ML-hybrid DFT (HSE06) predicts that SrV(SbO4)2 [C2/m] has a predicted band gap of 2.96 eV.
ML-hybrid DFT (HSE06) predicts that monoclinic Sb$_3$TaO$_8$ [C2/m] has a predicted band gap of 3.42 eV.
ML-hybrid DFT (HSE06) predicts that Rb3CeF7 [#8] has a predicted band gap of 5.12 eV.
ML-hybrid DFT (HSE06) gives triclinic C$_6$H$_{10}$Cl$_2$N$_2$O [P$\bar{1}$] a predicted band gap of 4.34 eV.
ML-hybrid DFT (HSE06) predicts that AgRhCr2O8 [P-3m1] has a predicted band gap of 2.15 eV.
ML-hybrid DFT (HSE06) gives K3PaSn2S6 [C2/m] a predicted band gap of 2.05 eV.
ML-GW (G₀W₀@r2SCAN) gives cubic Ga$_3$BN$_4$ [P$\bar{4}$3m] a predicted band gap of 4.08 eV.
ML-GW (G₀W₀@HSE06) gives In3AlSb4 [I-42m] a predicted band gap of 0.91 eV.
ML-HSEsol predicts that orthorhombic Be$_6$Zn$_2$Cd$_4$TeSe$_8$S$_3$ [Cmc2$_1$] has a predicted band gap of 2.96 eV.
ML-hybrid DFT (HSE06) predicts that orthorhombic Cu$_2$ZnSnS$_4$ (copper zinc tin sulfide) [Pmn2$_1$] has a predicted band gap of 1.19 eV.
ML-hybrid DFT (HSE06) predicts that RbGaSn2F8 [P-1] has a predicted band gap of 4.81 eV.
ML-HSE06+D3 predicts that orthorhombic Na$_2$LiAlAs$_2$ [Cmce] has a predicted band gap of 2.11 eV.